C2Sn2Ti3 in R-3m was studied in ML-r2SCAN, where its ΔHf equals -0.67 eV/atom.
GdNbO6Te in Pnma was studied in ML-r2SCAN, where its effective hole mass equals 3.5 m0.
VN (100)/ML GaTe was studied in ML-r2SCAN+rVV10, where its energy per unit area to separate the interface into unrelaxed slabs equals 0.40 J/m².
AlLuO3 in R-3c was studied in ML-PBEsol+U (remark: without LO-TO splitting), where its highest phonon wavenumber at q = 0 (without LO–TO splitting) equals 749 cm⁻¹.
amorphous Si45Te41Se14 was studied in ML-r2SCAN+D3 (remark: a learned potential made the glass), where its formation energy E_f equals -0.06 eV/atom.
La2GdGa5O12 in Imm2 was studied in ML-r2SCAN, where its static εr equals 19.3.
Within ML-r2SCAN+rVV10 with HSE06 band edges, a GaF3 (0001)/InGaZnO4 (11-20) junction is found to have a VBM of GaF3 relative to InGaZnO4 of -3.32 eV.
the PbHfO3/BiScO3 interface on NdScO3(001) was studied in an ML model of a dielectric-dependent hybrid+SOC (remark: this method failed a lab check), where its CBM of BiScO3 relative to PbHfO3 equals 0.10 eV.
Within ML-r2SCAN, Ag alloyed with Ga (T = 650 K) is found to have a grain-boundary segregation free energy ΔG_seg of -0.19 eV.
Within ML-HSE06, the (10-10) surface of Y2CuB4O10 in P-31m (from the bulk band edges) is found to have an IP of 7.80 eV.
Within ML-PBEsol+SOC, Ni5Pd3Rh6W6 in Imm2 is found to have a room-temperature resistivity of 40.3 μΩ-cm.
TiTe2/ML SnS was studied in ML-r2SCAN+rVV10 with HSE06 band edges (remark: this method failed a lab check), where its n-type barrier height equals 1.72 eV.
MoTc2V in P-3 was studied in ML-PBEsol, where its room-temperature resistivity equals 16.2 μΩ-cm.
B6Fe3Ni21Si9U2 in R-3m was studied in ML-r2SCAN, where its ΔHf equals -0.43 eV/atom.
In (001)/ML GaTe was studied in ML-r2SCAN+rVV10 with HSE06 band edges (remark: this method failed a lab check), where its n-type barrier height equals 0.51 eV.
Ce2Cr2C3 in C2/m was studied in ML-r2SCAN, quasi-harmonic to first order, where its mean linear thermal expansion coefficient at room temperature from r2SCAN equals 7.3 ×10⁻⁶ K⁻¹.
Within ML-PBEsol, Ag5Mg2Y5 in P3m1 is found to have a ΔHf of -0.24 eV/atom.
Within ML-r2SCAN+rVV10, the (105) surface of Ba3Pt4Sb4 in Immm is found to have a work function Φ of 3.48 eV.
Within ML-r2SCAN+rVV10 with HSE06 band edges, Fm-3m CdF2(111) on Pm-3m SrTiO3(110) is found to have a VBM of CdF2 relative to SrTiO3 of -2.66 eV.
Within ML-r2SCAN+rVV10, BCd3S3Te in C222_1 is found to have an average LTC at room temperature excluding isotope scattering, from r2SCAN Boltzmann transport calculations of 1.97 W m⁻¹ K⁻¹.
Within ML-r2SCAN, Rh and Si on each other's sites in LaRhSi2 in Cmcm (charge: 0) is found to have a swap energy ΔE_swap for two nearby atoms of 0.24 eV.
Ti alloyed with Te (T = 450 K) was studied in ML-r2SCAN, where its grain-boundary segregation free energy ΔG_seg equals -0.47 eV.
GaPd6Sb2 in P-62m was studied in ML-r2SCAN, where its bare plasma frequency ωpl equals 4.33 eV.
the BaCrF7Mg(001) surface in P2/c (from the bulk band edges) was studied in ML-r2SCAN+U, where its IP equals 6.61 eV.